Estimates, from a fitted model

For each compound: ML-estimated average atomic volume [Å³ per atom]; ML-estimated modulus of compression [GPa]; ML-estimated nanoindentation hardness [GPa]
TeAsCl5 is 29.8, 10.4, 0.68
cubic IrSiS2 (space group Fm-3m, no. 225) is 16.86, 125, 7.5
HoNi6Ga6 is 13.71, 143, 7.6
Hf4CN3 is 11.76, 272, 25
La3AgGeS7 is 23.0, 64, 4.3
Cu3NaPt2S9 is 18.64, 62, 2.8
Gd0.46Bi0.54FeO3 is 12.12, 144, 6.7
SeP3H12CN3O6 is 10.16, 17.6, 1.1